Estimated by a model fitted to DFT

{"formula": "Be(0001)/Ti-terminated Ti3SiC2(0001) (312 MAX structure) interface", "xc": "estimated r2SCAN+rVV10", "remark": "this method has passed no lab check, and failed one on pairs that react", "work of separation W_sep [J/m²]": 4.3}
{"formula": "TaB2(10-11) (P6/mmm)/LaCuOSe(100) (P4/nmm) junction", "xc": "estimated r2SCAN+rVV10", "remark": "this method failed a lab check: work of separation", "work of separation W_sep [J/m²]": 1.28}
{"formula": "P4/nmm ZrSiSe(001) on P63/mmc C(0001)", "xc": "estimated r2SCAN+rVV10", "work of separation W_sep [J/m²]": 0.34}
{"formula": "SrSi6N8(100) (Imm2)/SiC2N4(100) (Pn-3m) junction", "xc": "estimated r2SCAN+rVV10", "work of separation W_sep [J/m²]": 1.76}
{"formula": "Nb5Ge3(110) (I4/mcm)/CdBr2(0001) (P6_3mc) junction", "xc": "estimated r2SCAN+rVV10", "remark": "this method failed a lab check: work of separation", "work of separation W_sep [J/m²]": 0.66}
{"formula": "Ni(111) (Fm-3m)/SiO2(001) (I-42d) junction", "xc": "estimated r2SCAN+rVV10", "remark": "this method failed a lab check: work of separation", "work of separation W_sep [J/m²]": 1.81}
{"formula": "NdMg2(111) (Fd-3m)/Be2C(111) (Fm-3m) junction", "xc": "estimated r2SCAN+rVV10", "remark": "this method failed a lab check: work of separation", "work of separation W_sep [J/m²]": 1.28}
{"formula": "ScAl3(110) (Pm-3m)/MgI2(0001) (P-3m1) junction", "xc": "estimated r2SCAN+rVV10", "remark": "this method failed a lab check: work of separation", "work of separation W_sep [J/m²]": 0.28}